These notes report only estimates from a machine-learned model of what the named methods would give, not calculations or measurements. Some random noise has been added.

Our ML-estimated HSE06 estimate of the total binding energy (energy released on assembling the neutral cluster from isolated neutral defects) for the BeAlV complex in silicon is 2.9 eV.
The ML-estimated HSE06 data give the defect-pair binding energy for Ru at a site normally held by Zn as a nearest neighbour of the Li interstitial in zinc-blende ZnTe (remark: all defects neutral) as 0.7 eV.
The ML-estimated HSE06 result for the neutral-pair binding energy (positive when the pair is more stable than its separate neutral parts) of Cd at a site normally held by In as a nearest neighbour of an extra Na atom between lattice sites in InP (F-43m) is 1.8 eV.
Checked the ML-estimated HSE06 capture energy (drop in energy on adding one neutral interstitial to the neutral cluster) for the complex formed when Na at an interstitial site joins the In4V cluster in Ge (Fd-3m) and got 0.8 eV.
The ML-estimated r2SCAN+rVV10 number for the relaxed work of adhesion of Rh(001) on zircon-type ScPO4(100) with 0.88 ML of Mg trapped beneath the film (remark: this method failed a lab check: a work of adhesion's change between two substrates) is 1.25 J/m².
This section concerns As at a site normally held by O immediately neighbouring a single N interstitial in ZrO2, whose binding energy (drop in energy from two distant neutral defects to one neutral pair) in ML-estimated HSE06 is 3.2 eV.
Question: For the NiAl(110)-on-YF3(010) (β-YF3 structure) interface carrying C at a coverage of 0.38 ML (remark: this method failed a lab check: a work of adhesion's change between two substrates), what is the relaxed work of separation (impurity left on the energetically preferred surface) in ML-estimated r2SCAN+rVV10? Answer: about 0.8 J/m2.
In the ML-estimated HSE06 description of the Sc_Al substitutional defect directly beside Te on the N sublattice in AlN, the pair binding energy (energy of the isolated neutral defects minus that of the neutral pair) is 0.46 eV.
Based on ML-estimated HSE06, the defect-pair binding energy (all species neutral, positive for attraction) for a pair of adjacent defects in Si (Fd-3m) comprising interstitial Pd and Br on a host lattice site is estimated at 1.88 eV.
With exchange and correlation described by ML-estimated HSE06, the defect-pair binding energy for the Se_O substitutional defect next to Y occupying one Si site in SiO2 (P3221) (remark: all defects neutral) is 1.1 eV.
Going by ML-estimated HSE06, the pair binding energy for SiGe (F-43m) containing Li at an interstitial site and one Ba atom in place of a host Si atom as nearest neighbours (remark: all defects neutral) should be about 2.0 eV.
The ML-estimated HSE06 result for the binding energy (cost of moving the two defects far apart, all species neutral) of Ge with one Mn atom in place of a host Ge atom sitting right next to the H interstitial is about 2.1 eV.
The ML-estimated HSE06 data give the defect-defect binding energy for an adsorbed C atom immediately neighbouring the Cu adatom in monolayer MoSe2 (remark: all defects neutral) as 1.85 eV.
For the interface between Ag(001) and Si-ended V3Si(111) (A15 structure) containing B at an areal density of 2.6 nm^-2 (remark: this method has passed no lab check, and failed one on pairs that react), the ML-estimated r2SCAN+rVV10 interfacial work of separation (both surfaces relaxed, impurity retained by the one that binds it more strongly) is about 2.3 J/m2.
In this work, the film-substrate work of separation (including relaxation, with the impurity remaining on the surface where it is more stable) for a film of Ni(111) on tetragonal zirconia-type ZrO2(001) with 1.3e15 atoms/cm² of C at the interface (remark: this method failed a lab check: a work of adhesion's change between two substrates) at the ML-estimated r2SCAN+rVV10 level is about 0.4 J/m².
With ML-estimated r2SCAN, the segregation energy (minimum dopant energy over interface sites minus its energy within the semiconductor) for a single Zr interstitial at the buried interface of Li-covered Ge(110) (remark: an idealized interface) is -2.0 eV.
In ML-estimated r2SCAN, the relaxed work of separation (cost per unit area of detaching the film, with the impurity on the more favourable face) associated with the Au(001)/TaN-ended Ta2N(10-11) (ε-Fe2N structure) boundary decorated with Ti at a coverage of 0.18 ML (remark: not checked against measurements) is 2.2 J/m2.
The short answer is that the ML-estimated r2SCAN+rVV10 relaxed separation work (lower of the values for leaving the impurity on the film or on the substrate) for the Au(111)/MoN-ended MoN(11-20) (δ-MoN structure) interface after the addition of Ti impurities at 1.1e15 cm⁻² (remark: this method has passed no lab check, and failed one on pairs that react) is 4.4 J/m².
